TiSnF6 (#225), (311) surface by ML-r2SCAN -> ionisation energy 7.5 eV
Y3Ba on amorphous Al2O3 by ML-r2SCAN (remark: a learned potential made the glass; this method failed a lab check) -> effective work function (EWF) 3.3 eV
Nb3Co3N (Fd-3m), (110) surface by ML-r2SCAN -> surface formation energy 2.7 J/m2
glassy Co–Hf–Si–B (61 at.% Co, 10 at.% Hf, 13 at.% Si and 16 at.% B) by ML-r2SCAN (remark: a learned potential made the glass) -> E_form -0.2 eV per atom
NaAg2IrCl6 (R-3) by ML-r2SCAN+rVV10 -> predicted band gap E_g 2.3 eV
In0.25Al0.75N/AlN on AlN(0001) by ML-HSE06 + SOC (remark: this method failed a lab check) -> CBO (AlN relative to In0.25Al0.75N) 1.5 eV
C18H32CdN6O8 (#5), Cl-on-O substitution (Cl_O) by ML-DD-RSH-CAM (remark: further charges may be stable) -> trap level E_t − E_v (+/0) 4.9 eV
Sr2HoCu2VO8 (#123) by ML-r2SCAN -> bulk modulus B 150 GPa